Q: What does ML-r²SCAN+rVV10 give for YF3(010) with a Ti(0001) overlayer (remark: this method failed a lab check)?
A: The interfacial work of separation is 0.98 J m⁻².

Task: estimate the ML-r²SCAN+rVV10 result for AlN(10−10) with an Au(111) overlayer (remark: this method failed a lab check).
Answer: interfacial work of separation 1.82 J m⁻²

Task: estimate the ML-r²SCAN+rVV10 result for Rh(111) on TiB(210) (FeB structure) (remark: this method failed a lab check).
Answer: interfacial work of separation 5.18 J m⁻²

Q: What does ML-r²SCAN+rVV10 give for Pb(111) on TiSi(001) (FeB structure) (remark: this method failed a lab check)?
A: The interfacial work of separation is 1.33 J m⁻².

Task: estimate the ML-r²SCAN+rVV10 result for Tl(0001) on B-ended ScB2(0001) (aluminium diboride structure) (remark: this method failed a lab check).
Answer: interfacial work of separation 2.05 J m⁻²

Task: estimate the ML-r²SCAN+rVV10 result for Pb(111) on Ti2N(101) (anti-rutile structure) (remark: this method failed a lab check).
Answer: interfacial work of separation 1.99 J m⁻²

Task: estimate the ML-r²SCAN+rVV10 result for MoB(112) with a Pb(111) overlayer (remark: this method failed a lab check).
Answer: interfacial work of separation 1.68 J m⁻²

Task: estimate the ML-r²SCAN+rVV10 result for quartz-structured GeO2(0001) with an Ag(001) overlayer (remark: this method failed a lab check).
Answer: interfacial work of separation 0.45 J m⁻²

Q: What does ML-r²SCAN+rVV10 give for MoN(10−10) with a Cr(110) overlayer (remark: this method failed a lab check)?
A: The interfacial work of separation is 3.72 J m⁻².

Q: What does ML-r²SCAN+rVV10 give for HfC(110) with a TiN(001) overlayer (remark: this method failed a lab check)?
A: The interfacial work of separation is 2.92 J m⁻².

Q: What does ML-r²SCAN+rVV10 give for Ta2Si(112) with a Bi(0001) overlayer (remark: this method failed a lab check)?
A: The interfacial work of separation is 1.59 J m⁻².

Task: estimate the ML-r²SCAN+rVV10 result for Pd2Si(0001) with a NiAl(110) overlayer (remark: this method failed a lab check).
Answer: interfacial work of separation 2.87 J m⁻²

Q: What does ML-r²SCAN+rVV10 give for Pb(111) on LiYF4(101) (scheelite structure) (remark: this method failed a lab check)?
A: The interfacial work of separation is 0.27 J m⁻².

Task: estimate the ML-r²SCAN+rVV10 result for rutile-structured TiO2(110) with a K(110) overlayer (remark: this method failed a lab check).
Answer: interfacial work of separation 1.50 J m⁻²

Task: estimate the ML-r²SCAN+rVV10 result for baddeleyite-structured HfO2(−111) with a Pd(001) overlayer (remark: this method failed a lab check).
Answer: interfacial work of separation 1.37 J m⁻²

Q: What does ML-r²SCAN+rVV10 give for PbF2(111) with a RuAl(110) overlayer (remark: this method failed a lab check)?
A: The interfacial work of separation is 0.87 J m⁻².